ML estimates (not simulated directly):

We ran ML-r²SCAN with HSE06 band edges on C on N's site in Hf2N2S in Immm (remark: further charges may be stable) and found that its charge-state transition level (0/+1) referenced to the VBM is 0.52 eV.
When a substitutional Se impurity at the O site (Se_O) in AuAsO4 in C2/c, No. 15 is calculated with ML-r²SCAN with HSE06 band edges (remark: further charges may be stable), the charge-state transition level (0/+1) referenced to the VBM is 0.76 eV.
We ran ML-HSE06 hybrid DFT on a S antisite on the Ga site (S_Ga) in LiZnGa3S6 in C2/m, No. 12 (remark: further charges may be stable) and found that its charge-state transition level (0/+1) referenced to the VBM is 0.83 eV.
When a substitutional Cl impurity at the O site (Cl_O) in Sn(OH)Br in Pnma, No. 62 is calculated with ML-r²SCAN with HSE06 band edges (remark: further charges may be stable), the charge-state transition level (0/+1) referenced to the VBM is 2.45 eV.
We ran ML-HSE06 hybrid DFT on a substitutional F impurity at the O site (F_O) in Mg2ZnO3 in Cmc21, No. 36 (remark: further charges may be stable) and found that its charge-state transition level (0/+1) referenced to the VBM is 4.19 eV.
We ran ML-r²SCAN+rVV10 with HSE06 band edges on a Se interstitial (Se_i) in BaPb4Se5 in I4/m, No. 87 (remark: further charges may be stable) and found that its charge-state transition level (0/+1) referenced to the VBM is 0.19 eV.
When a substitutional Sr impurity at the Ag site (Sr_Ag) in TlAgTe in Pnma, No. 62 is calculated with ML-HSE06 hybrid DFT (remark: further charges may be stable), the charge-state transition level (0/+1) referenced to the VBM is 1.09 eV.
When a Mg interstitial (Mg_i) in Pb3MgSe4 in R-3m, No. 166 is calculated with ML-HSE06 hybrid DFT (remark: further charges may be stable), the charge-state transition level (0/+1) referenced to the VBM is 0.78 eV.
We ran ML-HSE06 hybrid DFT on a substitutional Ca impurity at the Cd site (Ca_Cd) in Cd3HgTe4 in C2/m, No. 12 (remark: further charges may be stable) and found that its charge-state transition level (0/+1) referenced to the VBM is 0.01 eV.
We ran ML-HSE06 hybrid DFT on a substitutional Cl impurity at the O site (Cl_O) in La2W3O12 (lanthanum(III) tungstate) in P-421m, No. 113 (remark: further charges may be stable) and found that its charge-state transition level (0/+1) referenced to the VBM is 4.04 eV.
We ran ML-r²SCAN with HSE06 band edges on a Sr antisite on the Zn site (Sr_Zn) in Sr3Zn3Te2S12 in Ia-3d, No. 230 (remark: further charges may be stable) and found that its charge-state transition level (0/+1) referenced to the VBM is 0.31 eV.
We ran ML-HSE06 hybrid DFT on a Ga antisite on the Ge site (Ga_Ge) in BiGaGeS4 in I-4, No. 82 (remark: further charges may be stable) and found that its charge-state transition level (0/+1) referenced to the VBM is 1.14 eV.